Surrogate-model predictions (not first-principles results):

AcMgH5 (Cmcm)
functional: ML-r²SCAN
density: 5.44 g/cm³